Estimates, from a fitted model

Columns: ML-estimated band gap [eV]; ML-estimated bulk modulus [GPa]; ML-estimated shear modulus [GPa]
Sc2MnO4, 4.08, 172, 67
Ag2CdSnSe4, 1.05, 45.4, 13.1
CaTi2(PO5)2, 3.32, 102, 61
CsBiTe2, 0.54, 26.2, 14.4
Tl1.97Fe0.03O3, 2.32, 145, 36.1
TlHo(SO4)2, 5.79, 45.3, 22.7
Sm0.97Ce0.03PO4, 7.79, 141, 62
PrGe3P3, 0.74, 60, 37.7
P0.9Si0.1, 1.54, 29.3, 24.3
InTlO2, 2.38, 86, 33.7
Mg0.3Ni0.7O, 3.89, 181, 97
LiGa2AgS4, 3.11, 59, 22.3
GaSbO, 1.22, 44.6, 25.4
Pr2.97B0.03Fe5O12 (Ia-3d, No. 230), 1.92, 152, 65
YAs2SbO8, 3.98, 77, 37.5
Fe0.27Mn0.73I, 3.22, 22.3, 11.0
K2NaIBr2, 5.92, 15.6, 8.0
Tl3LiPbSe3, 0.88, 25.3, 11.3
KTbTe2, 2.23, 29.6, 18.3
Sr2Si3HgCl2O8, 4.43, 75, 34.0
Cs3TbZnAs10O25, 4.04, 37.3, 20.0
AgCl·2H2O, 4.54, 26.1, 8.0
Sr3SiO0.9S0.1, 0.85, 52, 31.7
CdCu2GeSe3.13S0.87, 1.48, 66, 23.5
GePtS4, 1.55, 39.8, 27.1
GdCd4C3O10, 3.88, 104, 30.7
Cs2PdSe2, 1.57, 27.7, 11.2
Te0.9S0.1, 0.54, 20.0, 14.9
Eu3Li3SiGa3Se11, 2.28, 38.2, 20.2
rubidium orthosilicate, 4.52, 37.2, 13.2
LiZn3Sn2O6, 2.79, 65, 30.6
P0.95Ge0.05, 1.22, 27.4, 20.1